{"formula": "GaTi4P2", "sg": "Cmcm, #63", "xc": "ML-r2SCAN", "resistivity ρ at 300 K [micro-ohm cm]": 53}
{"formula": "4H-SiC covered by a-Y0.8Si0.2S1.16N0.29", "xc": "ML-r²SCAN with hybrid band edges", "remark": "a learned potential made the glass; this method failed a lab check", "conduction-band offset ΔE_c (Y0.8Si0.2S1.16N0.29 relative to 4H-SiC) [eV]": 0.28}
{"formula": "Pt4Co4V3TiMg4", "sg": "Pmm2, #25", "xc": "ML-r2SCAN", "estimated E_gap [eV]": 0.00}
{"formula": "Nb3Pt/H-terminated diamond(111) interface", "xc": "ML-r²SCAN with HSE06 band edges", "remark": "this method failed a lab check", "n-type Schottky barrier height [eV]": 4.52}
{"formula": "Ag3Tl2Al5Te10", "sg": "Pmma, #51", "xc": "ML-r²SCAN+rVV10", "ΔE_f [eV atom⁻¹]": -0.42}
{"formula": "non-crystalline Si0.66K0.2B0.14Ox", "xc": "ML-r²SCAN+rVV10", "remark": "a learned potential made the glass", "E-modulus [GPa]": 40.0}
{"formula": "PbSb2O6(10-11)/ScAlN2(010) [wurtzite (10-10)], coincidence cell 3", "xc": "ML-r²SCAN+rVV10", "remark": "this method failed a lab check", "W_sep [J/m²]": 2.33}
{"formula": "Cs2KBi3S6", "sg": "P212121", "case": "at 300 K", "xc": "ML-r²SCAN+rVV10", "κ_L (isotopically pure) [W/m-K]": 0.54}
{"formula": "non-crystalline Zn0.7W0.2Si0.1Ox", "xc": "ML-r2SCAN", "remark": "a learned potential made the glass", "dielectric constant κ (static)": 12.0}
{"formula": "Cd3Te2Se", "sg": "Cc", "case": "Br on Se's site", "xc": "an ML model of the study of a defect (r²SCAN+rVV10, against HSE06's band edges)", "remark": "further charges may be stable", "E_form (mid-gap Fermi level, growth conditions favoring the defect) [eV]": 0.05}
{"formula": "monolayer MoSSe (S side down) on Mo(110)", "xc": "ML-r²SCAN+rVV10", "unrelaxed W_sep [J/m²]": 1.95}
{"formula": "P3121 Te(10-10) on Pm-3m SrMnO3(100)", "xc": "ML-r²SCAN+rVV10 with HSE06 band edges", "valence band discontinuity ΔE_v (positive if higher in Te) [eV]": 1.63}